Values estimated by a neural network (not calculations).

According to ML-r²SCAN, Zr4Al7Ru7 in R-3m, #166 has a single-crystal elastic constant C12 of 131 GPa.